Estimates for ideal, clean interfaces

Task: estimate the surrogate r²SCAN+rVV10 result for I4/mmm KrF2(101) on P-43m Cu3NbS4(100).
Answer: ideal work of separation 0.65 J m⁻²

Q: What does surrogate r²SCAN+rVV10 give for rhombohedral perovskite LaCuO<sub>3</sub> (11-20)/413 MAX phase AlTi<sub>4</sub>N<sub>3</sub> (0001)?
A: The ideal work of separation is 7.27 J m⁻².

Task: estimate the surrogate r²SCAN+rVV10 result for P63/mmc AuSn(10-11) on R-3c TeO3(10-11) (remark: this method failed a lab check: work of separation).
Answer: ideal work of separation 2.54 J m⁻²

Q: What does surrogate r²SCAN+rVV10 give for tetragonal Nb<sub>5</sub>Te<sub>4</sub> (100)/face-centered cubic Pt (100)?
A: The ideal work of separation is 2.43 J m⁻².

Q: What does surrogate r²SCAN+rVV10 give for Fm-3m Co2MnSn(111) on Im-3m Ta(110)?
A: The ideal work of separation is 4.96 J m⁻².

Task: estimate the surrogate r²SCAN+rVV10 result for rhombohedral RbLaS₂(101̄4)/orthorhombic ScAlN₂(100) [wurtzite (11-20)].
Answer: ideal work of separation 0.87 J m⁻²

Task: estimate the surrogate r²SCAN+rVV10 result for tetragonal MoSi<sub>2</sub> (001)/K2NiF4-type Ba<sub>2</sub>ZrS<sub>4</sub> (001) (remark: this method failed a lab check: work of separation).
Answer: ideal work of separation 0.94 J m⁻²

Q: What does surrogate r²SCAN+rVV10 give for P21/c Co2Al9(101) on P63/mmc Ti2GaN(0001)?
A: The ideal work of separation is 4.31 J m⁻².

Task: estimate the surrogate r²SCAN+rVV10 result for monoclinic SrBi₂O₄(100)/rhombohedral BaSnF₆(011̄2).
Answer: ideal work of separation 0.27 J m⁻²

Task: estimate the surrogate r²SCAN+rVV10 result for Im-3m Li(111) on Fm-3m SrF2(111) (remark: this method failed a lab check: work of separation).
Answer: ideal work of separation 0.69 J m⁻²

Task: estimate the surrogate r²SCAN+rVV10 result for monoclinic Pt<sub>6</sub>Si<sub>5</sub> (001)/face-centered cubic Ac (111).
Answer: ideal work of separation 3.08 J m⁻²

Task: estimate the surrogate r²SCAN+rVV10 result for tetragonal Zr<sub>5</sub>Te<sub>4</sub> (100)/orthorhombic Sr<sub>3</sub>P<sub>4</sub> (010) (remark: this method failed a lab check: work of separation).
Answer: ideal work of separation 0.66 J m⁻²

Q: What does surrogate r²SCAN+rVV10 give for CaF2-type NiSi<sub>2</sub> (111)/orthorhombic BaBr<sub>2</sub> (100) (remark: this method failed a lab check: work of separation)?
A: The ideal work of separation is 0.39 J m⁻².

Task: estimate the surrogate r²SCAN+rVV10 result for cubic LaPb<sub>3</sub> (110)/α-Al (111).
Answer: ideal work of separation 1.32 J m⁻²

Q: What does surrogate r²SCAN+rVV10 give for I4/mcm Mo2B(001) on P4/mmm TaRu(110)?
A: The ideal work of separation is 5.44 J m⁻².

Q: What does surrogate r²SCAN+rVV10 give for P4/mmm CoPt(001) on P6222 NbSi2(0001)?
A: The ideal work of separation is 4.65 J m⁻².

Q: What does surrogate r²SCAN+rVV10 give for tetragonal Zr<sub>2</sub>Ni (211)/cubic HfRu (100)?
A: The ideal work of separation is 5.16 J m⁻².

Task: estimate the surrogate r²SCAN+rVV10 result for polar orthorhombic ZrO<sub>2</sub> (100)/monoclinic Lu<sub>2</sub>WO<sub>6</sub> (101).
Answer: ideal work of separation 2.1 J m⁻²

Task: estimate the surrogate r²SCAN+rVV10 result for Pt<sub>3</sub>Sn (111) in contact with LaInO<sub>3</sub> (001) (remark: this method failed a lab check: a work of adhesion's change between two substrates).
Answer: ideal work of separation 1.56 J m⁻²

Task: estimate the surrogate r²SCAN+rVV10 result for monoclinic TaS<sub>3</sub> (10-2)/tetragonal NbP (001).
Answer: ideal work of separation 2.68 J m⁻²

Task: estimate the surrogate r²SCAN+rVV10 result for Fd-3m Pd13Te3(100) on Fm-3m PbTe(100) (remark: this method failed a lab check: work of separation).
Answer: ideal work of separation 1.54 J m⁻²

Q: What does surrogate r²SCAN+rVV10 give for ε-Ni<sub>3</sub>N (0001)/trigonal MgCl<sub>2</sub> (0001) (remark: this method failed a lab check: work of separation)?
A: The ideal work of separation is 0.32 J m⁻².

Q: What does surrogate r²SCAN+rVV10 give for orthorhombic YGe<sub>3</sub> (001)/cubic K<sub>2</sub>SnCl<sub>6</sub> (111) (remark: this method failed a lab check: work of separation)?
A: The ideal work of separation is 0.52 J m⁻².

Task: estimate the surrogate r²SCAN+rVV10 result for P-6m2 TaN(10-10) on Fm-3m GeTe(100) (remark: this method failed a lab check: work of separation).
Answer: ideal work of separation 0.97 J m⁻²

Q: What does surrogate r²SCAN+rVV10 give for cubic C (111)/cubic GaP (111)B?
A: The ideal work of separation is 3.76 J m⁻².

Task: estimate the surrogate r²SCAN+rVV10 result for P4/nmm SnO(001) on F-43m AlSb(100).
Answer: ideal work of separation 0.5 J m⁻²

Q: What does surrogate r²SCAN+rVV10 give for tetragonal CoPt (001)/tetragonal Ba<sub>3</sub>TiS<sub>5</sub> (001) (remark: this method failed a lab check: work of separation)?
A: The ideal work of separation is 1.23 J m⁻².

Task: estimate the surrogate r²SCAN+rVV10 result for L12-ordered CuAu<sub>3</sub> (100)/cubic Ca<sub>3</sub>SnO (110) (remark: this method failed a lab check: work of separation).
Answer: ideal work of separation 2.05 J m⁻²

Task: estimate the surrogate r²SCAN+rVV10 result for CuAu (101) in contact with Ta-terminated ε-TaN-type TaN (0001) (remark: this method has passed no lab check, and failed one on pairs that react).
Answer: ideal work of separation 4.52 J m⁻²

Q: What does surrogate r²SCAN+rVV10 give for Ta(110) on V-ended V3Si(111) (A15 structure) (remark: this method has passed no lab check, and failed one on pairs that react)?
A: The ideal work of separation is 4.62 J m⁻².

Task: estimate the surrogate r²SCAN+rVV10 result for cubic PbF<sub>2</sub> (110)/trigonal GeO<sub>2</sub> (10-11).
Answer: ideal work of separation 0.83 J m⁻²

Q: What does surrogate r²SCAN+rVV10 give for rhombohedral KErS<sub>2</sub> (0001)/rhombohedral RbDyO<sub>2</sub> (10-14)?
A: The ideal work of separation is 0.47 J m⁻².